Output of a DFT surrogate for known or invented materials (not simulated directly):

At the ML-r2SCAN+rVV10 level, CaHSI (No. 62) shows a predicted band-gap energy of 4.19 eV. At the ML-r2SCAN level, Ga4Pu (No. 127) shows a predicted band-gap energy of 0.00 eV. At the ML-r2SCAN+U level, CuSr2BaI8 (No. 2) shows a predicted band-gap energy of 0.52 eV. At the ML-r2SCAN level, CdNb8Ta14Sb4 (No. 123) shows a predicted band-gap energy of 0.00 eV. According to ML-r2SCAN, AcSbO4 (I41md) has a predicted band-gap energy of 1.98 eV. According to ML-r2SCAN, HoAsSe (Pnma) (remark: 4f levels left out) has a predicted band-gap energy of 0.00 eV. At the ML-r2SCAN level, yttrium selenide fluoride (No. 2) shows a predicted band-gap energy of 2.60 eV. According to ML-r2SCAN+rVV10, PdLa6Te2 (No. 189) has a predicted band-gap energy of 0.00 eV. At the ML-r2SCAN level, Au4Cu3 (No. 176) shows a predicted band-gap energy of 0.00 eV. According to ML-r2SCAN+rVV10, LaSiP2 (P1) has a predicted band-gap energy of 0.27 eV. At the ML-r2SCAN+rVV10 level, In2Ba3Sb4 (No. 15) shows a predicted band-gap energy of 0.67 eV. At the ML-r2SCAN level, NiInPd2 (No. 11) shows a predicted band-gap energy of 0.00 eV. At the ML-r2SCAN level, Ho3MnC3 (Cmcm) (remark: 4f levels left out) shows a predicted band-gap energy of 0.00 eV. According to ML-r2SCAN, Nb7LaO19 (No. 150) has a predicted band-gap energy of 2.82 eV. According to ML-r2SCAN, Nb3InLiCl9 (No. 2) has a predicted band-gap energy of 1.03 eV. According to ML-r2SCAN, Cd3Mn9Li2O14 (No. 2) has a predicted band-gap energy of 0.17 eV. At the ML-LDA level, Hg8Hf3Er4La (No. 10) (remark: 4f levels left out) shows a predicted band-gap energy of 0.00 eV. At the ML-r2SCAN level, GaZnIrCo (No. 216) shows a predicted band-gap energy of 0.00 eV. At the ML-r2SCAN level, Ga3YSi3 (No. 61) shows a predicted band-gap energy of 0.00 eV. At the ML-r2SCAN level, TlZnIO6 (P312) shows a predicted band-gap energy of 0.42 eV. According to ML-r2SCAN, Ni15Be3B4O2 (No. 99) has a predicted band-gap energy of 0.00 eV. At the ML-r2SCAN level, ZnSi2O5 (No. 7) shows a predicted band-gap energy of 4.53 eV. According to ML-r2SCAN, ZnAg2La2 (No. 12) has a predicted band-gap energy of 0.00 eV. At the ML-r2SCAN level, NaB5As2 (No. 12) shows a predicted band-gap energy of 1.87 eV.